Machine-learning estimates, not calculations

ML-estimated r²SCAN+rVV10 run on film of TiAl(110) on SnSe(100) (Pnma) (remark: this method failed a lab check: work of separation) finished: W_sep = 1.34 J/m^2